# Machine-learning estimates for real and hypothetical materials

crystal	space group	case	method	antisite pair formation energy (nearby sites) [eV]
Ba5Nd5Cu5Te9S6	P-1	Cu and Nd on each other's sites, charge: 0	ML-r²SCAN+rVV10	2.3